These calculated values have been blurred a little, so none is exact

* beta-trisilicon tetranitride [P6₃/m, #176], silicon-site carbon paired with silicon-site magnesium: approximate HSE06 association energy ((C_Si-Mg_Si)²⁻ formed from C_Si⁰ + Mg_Si²⁻, isolated defects minus complex) 0.5 eV
* C-type scandium(III) oxide, oxygen-site nitrogen paired with scandium-site silicon: approximate HSE06 donor level (0/+) above Ev 2.2 eV
* polar orthorhombic hafnium dioxide [Pca2₁, #29], hafnium-site tantalum paired with a hydrogen interstitial: approximate HSE06 (remark: some electrons of Ta_Hf–H_i(-5) may be the host's own) transition level (5-/3-) above Ev 5.87 eV
* diamond-cubic germanium [Fd3̄m, #227], aluminum at a substitutional site paired with tin at a substitutional site: approximate HSE06 association energy (Fermi energy at the valence band edge, isolated defects minus complex) -0.39 eV
* 4H-carborundum, silicon-site vanadium paired with a silicon vacancy defect: approximate HSE06 (remark: vanadium_Si–v_Si can rearrange into a lower defect; v_Si can rearrange into a lower defect) association energy ((vanadium_Si-Vac_Si)²⁻ formed from vanadium_Si⁻ + Vac_Si⁻, isolated defects minus complex) -0.15 eV
* wurtzite zinc(II) oxide, oxygen-site nitrogen paired with oxygen-site nitrogen: approximate HSE06 association energy ((N_O-N_O)⁻ formed from N_O⁻ + N_O⁰, isolated defects minus complex) 0.36 eV
* zinc-blende ZnTe, migration of the hafnium interstitial, q=+2: approximate r2SCAN migration barrier for 3D diffusion 0.7 eV
* wurtzite gallium(III) nitride, gallium-site germanium paired with gallium-site scandium: approximate HSE06 association energy ((Ge_Ga-Sc_Ga)⁺ formed from Ge_Ga⁺ + Sc_Ga⁰, isolated defects minus complex) 0 eV
* rutile titania, hydrogen interstitial paired with a hydrogen interstitial: approximate HSE06 (remark: sensitive to the host's soft mode) association energy ((Hᵢ-Hᵢ)⁰ formed from Hᵢ⁰ + Hᵢ⁰, isolated defects minus complex) 0.03 eV
* h-boron nitride [P6₃/mmc, #194], boron-site silicon paired with a hydrogen interstitial: approximate HSE06 transition level (0/2+) above Ev 1.5 eV
* elemental silicon-I, sulfur at a substitutional site paired with antimony at a substitutional site: approximate HSE06 association energy ((S_Si-Sb_Si)⁰ formed from S_Si⁰ + Sb_Si⁺ + e⁻, isolated defects minus complex) 1.07 eV
* hcp cobalt metal, migration of the nitrogen interstitial: approximate r2SCAN migration barrier within the (0 0 1) plane 2.13 eV
* α-quartz silicon dioxide [P3₂21, #154], silicon-site hafnium paired with a silicon vacancy defect: approximate HSE06 (remark: Hf_Si–v_Si(-4) can rearrange into a lower defect; Hf_Si–v_Si(-4) has rearranged away from the named sites; Hf_Si–v_Si(-4) may not be converged; Hf_Si–v_Si can rearrange into a lower defect; v_Si(-4) may not be converged) association energy ((Hf_Si-Vac_Si)⁴⁻ formed from Hf_Si⁰ + Vac_Si⁴⁻, isolated defects minus complex) 1.7 eV
* GaP [F-43m], Be migration by the interstitial mechanism, zinc-blende, charge +2: approximate r2SCAN migration barrier for 3D diffusion 0.55 eV
* monoclinic gallia, gallium-site lithium paired with gallium-site silicon: approximate HSE06 donor level (0/+) above Ev 0.73 eV
* tetragonal strontium titanium oxide, titanium-site magnesium paired with titanium-site scandium: approximate HSE06 (remark: sensitive to the host's soft mode; the perfect host can distort, which the reference lacks; Mg_Ti–Sc_Ti(0) has rearranged away from the named sites; the host may rearrange around Mg_Ti–Sc_Ti(0); the host may rearrange around Mg_Ti(0)) association energy ((Mg_Ti-Sc_Ti)⁰ formed from Mg_Ti⁰ + Sc_Ti⁻ + h⁺, isolated defects minus complex) -0.23 eV
* YOF [R-3m], P migration by the interstitial mechanism, rhombohedral, charge -1: approximate HSE06 migration barrier for 3D diffusion 0.89 eV
* rutile germanium oxide [P4₂/mnm, #136], germanium-site aluminum paired with germanium-site gallium: approximate HSE06 association energy (neutral pair from neutral constituents, isolated defects minus complex) -0.21 eV
* bixbyite indium sesquioxide [Ia3̄, #206], indium-site magnesium paired with an indium vacancy defect: approximate HSE06 (remark: Mg_In–v_In(+2) can rearrange into a lower defect; the host may rearrange around Mg_In–v_In(+2); the host may rearrange around Mg_In–v_In(+1)) double donor level (+/2+) below Ec 2.35 eV
* zinc-blende gallium(III) arsenide, gallium-site copper paired with gallium-site magnesium: approximate HSE06 association energy ((Cu_Ga-Mg_Ga)⁻ formed from Cu_Ga⁰ + Mg_Ga⁻, isolated defects minus complex) 0.49 eV
* HfSiO4 [I41/amd], F on O's site next to a vacancy of Si: approximate HSE06 (remark: the host may rearrange around F_O–v_Si(+2); a lower state of F_O–v_Si(+2) may be missing; F_O–v_Si(+1) can rearrange into a lower defect; the host may rearrange around F_O–v_Si(+1); F_O–v_Si can rearrange into a lower defect) double donor level (+/2+) above Ev 1.92 eV
* Rh [Fm-3m], B migration by the interstitial mechanism, fcc: approximate r2SCAN migration barrier for 3D diffusion 2.21 eV
* ordered zinc-blende SiGe, migration of the palladium interstitial, q=0: approximate r2SCAN migration barrier for 3D diffusion 0.22 eV
* 2H-molybdenum(IV) sulfide [P6₃/mmc, #194], sulfur-site oxygen paired with molybdenum-site titanium: approximate HSE06 association energy (Fermi energy at mid-gap, isolated defects minus complex) -0.01 eV